Machine-learning estimates, not calculations

[ML-estimated r2SCAN+rVV10] rhombohedral RbHoSe₂(0001)/cubic Ar(100) stack: interface separation energy = 0.1 J m⁻²
[ML-estimated r2SCAN+rVV10] P63/mcm Mn5Ge3(10-10) on Cmc21 Si2N2O(110) (remark: this method failed a lab check: work of separation): interface separation energy = 1.7 J m⁻²
[ML-estimated r2SCAN+rVV10] Pm-3m VTc(110) on I-42d CuPN2(101) (remark: this method failed a lab check: work of separation): interface separation energy = 3.5 J m⁻²
[ML-estimated r2SCAN+rVV10] Pm-3m SrHg(110) on F-43m InSb(110) (remark: this method failed a lab check: work of separation): interface separation energy = 1.1 J m⁻²
[ML-estimated r2SCAN+rVV10] L12 VIr₃(110)/trigonal HfSe₂(0001) stack (remark: this method failed a lab check: work of separation): interface separation energy = 1.4 J m⁻²
[ML-estimated r2SCAN+rVV10] fcc Pt(111)/tetragonal Ta₅Ge₃(101) stack: interface separation energy = 5.3 J m⁻²
[ML-estimated r2SCAN+rVV10] cubic LaSe(100)/tetragonal LaOF(001) stack (remark: this method failed a lab check: work of separation): interface separation energy = 1 J m⁻²
[ML-estimated r2SCAN+rVV10] K(110) on Sr₂TiO₄(001) (remark: this method failed a lab check: a work of adhesion's change between two substrates): work of interfacial separation per unit area = 0.3 J m⁻²
[ML-estimated r2SCAN+rVV10] cubic Fe(110)/cubic RuGe(100) stack (remark: this method failed a lab check: work of separation): interface separation energy = 3.7 J m⁻²
[ML-estimated r2SCAN+rVV10] tetragonal CuAl₂(211)/trigonal PtSe₂(0001) stack: interface separation energy = 0.8 J m⁻²
[ML-estimated r2SCAN+rVV10] orthorhombic Y₃TaO₇(110)/trigonal SnS₂(0001) stack: interface separation energy = 0.5 J m⁻²
[ML-estimated r2SCAN+rVV10] Fm-3m Au(111) on Ibam SiSe2(110) (remark: this method failed a lab check: work of separation): interface separation energy = 0.4 J m⁻²
[ML-estimated r2SCAN+rVV10] monoclinic MoO₂(101̄)/TiSi₂(010) (Fddd) stack: interface separation energy = 2.2 J m⁻²
[ML-estimated r2SCAN+rVV10] tetragonal WB(001)/tetragonal ZrS(001) stack: interface separation energy = 2.2 J m⁻²
[ML-estimated r2SCAN+rVV10] monoclinic ZnWO₄(010)/rhombohedral NiTiO₃(101̄1) stack: interface separation energy = 1.1 J m⁻²
[ML-estimated r2SCAN+rVV10] I4/mcm Pt3Ge(211) on P63mc AlN(10-10) (remark: this method failed a lab check: work of separation): interface separation energy = 2.5 J m⁻²